Estimated by a model fitted to DFT

estimated HSE06 gives a defect pair of an As-on-O substitution and a Fe-on-Si substitution in alpha-quartz SiO2 an E_b ((As_O-Fe_Si)′ from As_O^{×} + Fe_Si′, positive if bound) of 1.12 eV. ML-estimated HSE06 predicts that a defect pair of a Br-on-O substitution and F in an interstitial position in monoclinic HfO2 in P21/c has an E_b ((Br_O-F_i)′′ from Br_O′ + F_i′, positive if bound) of 0.54 eV. ML-estimated HSE06 gives Nb on In's site next to P on Ga's site in CuAu-I ordered InGaAs2 in P-4m2 (an ordered alloy) an E_b ((Nb_In-P_Ga)^{×} from Nb_In^{×} + P_Ga^{×}, positive if bound) of 0.26 eV. surrogate HSE06 gives a defect pair of a P-on-O substitution and H in an interstitial position in alpha-Al2O3 an E_b ((P_O-H_i)^{••••} from P_O^{•••} + H_i^{•}, positive if bound) of -0.42 eV. ML-estimated HSE06 gives a defect pair of a Si-on-Ga substitution and a Sr-on-Ga substitution in zinc-blende GaAs an E_b ((Si_Ga-Sr_Ga)^{×} from Si_Ga^{•} + Sr_Ga′, positive if bound) of 0.45 eV. estimated HSE06 gives Li on Si's site next to interstitial vanadium (V, which isn't a vacancy) in diamond cubic Si in Fd-3m an E_b ((Li_Si-vanadium_i)^{×} from Li_Si′ + vanadium_i^{•}, positive if bound) of 1.84 eV. ML-predicted HSE06 gives a defect pair of a Ti-on-Zr substitution and Na in an interstitial position in monoclinic ZrO2 an E_b (neutral defects, positive if bound) of 2.08 eV. estimated HSE06 gives a defect pair of a Fe-on-Si substitution and a La-on-Si substitution in hafnon (HfSiO4) an E_b ((Fe_Si-La_Si)^{×} from Fe_Si^{×} + La_Si^{×}, positive if bound) of 0.74 eV. ML-predicted HSE06 gives Pt on C's site next to interstitial Be in C in Fd-3m an E_b ((Pt_C-Be_i)^{•} from Pt_C^{×} + Be_i^{•}, positive if bound) of 1.45 eV. ML-HSE06 predicts that a defect pair of a Te-on-N substitution and Be in an interstitial position in β-Si3N4 in P63/m has an E_b (Fermi energy at mid-gap, positive if bound) of -0.11 eV. ML-estimated HSE06 predicts that a defect pair of a Hf-on-Ga substitution and Cl in an interstitial position in monoclinic Ga2O3 has an E_b (neutral defects, positive if bound) of 1.45 eV. ML-estimated HSE06 gives a defect pair of a Si-on-Be substitution and H in an interstitial position in wurtzite BeO an E_b ((Si_Be-H_i)^{•} from Si_Be^{••} + H_i′, positive if bound) of 2.91 eV.